Estimated by a model fitted to DFT

Compound, Method, Interface separation energy [J m⁻²]
Pt2Si(112) [I4/mmm] with an Ir(100) [Fm-3m] overlayer, estimated r2SCAN+rVV10, 4.36